amorphous Al79Ga12Hf9 oxide by ML-r²SCAN with HSE06's shift (remark: a learned potential made the glass; this method failed a lab check) → estimated Tauc-plot optical bandgap 5.35 eV